Machine-learning estimates, not calculations

| crystal | symmetry | case | method | remark | +1/0 level, VBM-referenced [eV] |
|---|---|---|---|---|---|
| 4H-SiC | P63mc | Pd on Si's site next to interstitial K | ML-estimated HSE06 | shallow levels aren't counted | 0.68 |